# Surrogate-model predictions for possibly hypothetical materials (not calculations)

With ML-r2SCAN meta-GGA, we obtain for Mg6FeAs2 [P-62m] a real part of the dielectric function at 633 nm of 7.5.
With ML-r2SCAN meta-GGA, we obtain for Ba3Gd2SnGe [Imm2] a real part of the dielectric function at 633 nm of 5.9.
Calculations on CaHo3Co21Ni11 [P4/mmm] with ML-r2SCAN meta-GGA yield a real part of the dielectric function at 633 nm of -7.0.
With ML-r2SCAN meta-GGA, we obtain for YTi4Ag4Bi4 [R-3m] a real part of the dielectric function at 633 nm of 6.9.